Learned estimates of DFT results for possibly hypothetical materials.

We ran ML-r2SCAN+rVV10 on the (213̄1) intermetallic Y₆IrBi₂ surface in P6̄2m, #189 and found that its specific surface energy is 1.11 J/m².

When the Na$_2$LaAsP$_4$O$_{14}$ (112) surface in Pnma is calculated with ML-DFT (r2SCAN), the specific surface energy is 0.54 J/m².

We ran ML-r2SCAN+rVV10 on the (011) surface of HfIrSe in Immm and found that its specific surface energy is 0.83 J/m².

We ran ML-DFT (r2SCAN) on the (001) surface of Ba2ZrO4 in Pbca and found that its specific surface energy is 0.56 J/m².

We ran ML-r2SCAN+rVV10 on the NiPdZr$_4$ (0001) surface in R$\bar{3}$ and found that its specific surface energy is 1.99 J/m².

We ran ML-r2SCAN+rVV10 on the La$_5$Ga$_2$Sb$_2$ (131) surface in Cmce and found that its specific surface energy is 0.98 J/m².

We ran ML-DFT (r2SCAN) on the (102) surface of Ga2AsP in I-42d and found that its specific surface energy is 0.83 J/m².

When the calcium arsenide (10$\bar{1}$0) surface in P$\bar{3}$m1 is calculated with ML-DFT (r2SCAN), the specific surface energy is 0.75 J/m².